Approximate values from a learned model (not first-principles results)

| compound | theory | remark | work of separation (WoS) [J m⁻²] |
|---|---|---|---|
| Fm-3m Li2O(111) with a Fm-3m Tl2PtCl6(111) overlayer | ML-r2SCAN+rVV10 | this method failed a lab check | 0.32 |
| F-43m BeS(100) with a Fm-3m KH(100) overlayer | ML-r2SCAN+rVV10 | this method failed a lab check | 1.17 |
| P-3m1 La2O3(0001) with a Fd-3m C(110) overlayer | ML-r2SCAN+rVV10 | this method failed a lab check | 1.52 |
| Cmcm LaRh(010) on Pm-3m TbHg(111) | ML-r2SCAN+rVV10 | this method failed a lab check | 1.94 |
| R-3m Bi2Te2S(0001) with a F-43m ZrCoBi(110) overlayer | ML-r2SCAN+rVV10 | this method failed a lab check | 1.01 |
| I-42d CuAlSe2(110) with a Fm-3m Na2O(111) overlayer | ML-r2SCAN+rVV10 | this method failed a lab check | 0.35 |
| R-3m PdCoO2(01-15) with a R-3m Pt3Te4(0001) overlayer | ML-r2SCAN+rVV10 | this method failed a lab check | 1.43 |
| Pnma Ca2Ge(001) with a Fm-3m CaO(100) overlayer | ML-r2SCAN+rVV10 | this method failed a lab check | 0.69 |
| Fm-3m VH2(111) with an Im-3m Fe(110) overlayer | ML-r2SCAN+rVV10 | this method failed a lab check | 3.52 |
| Pm-3m BaSnO3(100) with a Fm-3m ThP(100) overlayer | ML-r2SCAN+rVV10 | this method failed a lab check | 2.60 |
| Fm-3m RbF(100) on R-3m Bi2Te2S(0001) | ML-r2SCAN+rVV10 | this method failed a lab check | 0.20 |
| P63/mmc Zn(0001) on Fm-3m NaBr(100) | ML-r2SCAN+rVV10 | this method failed a lab check | 0.30 |